A fitted model's guesses:

Compound; Symmetry; System; Functional; Remark; Result
PdBi2/single-layer PtS2 junction; -; -; ML-r2SCAN+rVV10; -; unrelaxed work of separation W_sep 0.44 J m⁻²
Be2TeSe; I-42d, #122; nitrogen-on-tellurium substitution; an ML model of the study of a defect (r2SCAN+rVV10, against HSE06's band edges, with one trapped carrier's self-interaction removed); further charges may be stable; ΔH_f of the defect at E_F = E_VBM + E_g/2 in its most favorable growth limit 1.64 eV
In2TcHgAuS5; C222_1, #20; -; ML-r²SCAN; -; ε_∞ (r2SCAN) 9.6
La5GeSi2; I4/mcm, #140; (001) facet; ML-GGA-PBEsol; -; electron work function 3.29 eV